Output of a DFT surrogate for possibly hypothetical materials (not calculations).

We ran ML-r2SCAN+U on Ta2Cr2FeO9 (space group P2/c) and found that its distance to the next valence band of its spin is 0.011 eV. When Cu2 F9 Pd1 (space group C2/m, monoclinic) is calculated with ML-r2SCAN+U, the distance to the next valence band of its spin is 0.116 eV. When MgCrV(CO₄)₂(OH)₂ (space group P-1, triclinic) is calculated with ML-r2SCAN+U, the distance to the next valence band of its spin is 0.077 eV. When Fe1 Gd1 Ge2 O7 (space group P2₁/c, monoclinic) is calculated with ML-r2SCAN+U, the distance to the next valence band of its spin is 0.000 eV.